Surrogate-model predictions

| formula | symmetry | system | method | pairing energy (Fermi energy at mid-gap, energy cost of separating the pair) [eV] |
|---|---|---|---|---|
| h-BN | P63/mmc | Na on B's site next to interstitial H | estimated HSE06 hybrid DFT | 4.93 |